ML estimates:

formula  space group  theory  elastic tensor component C13 [GPa]
CaAuSbTe3  P21/m  ML-r²SCAN+rVV10  26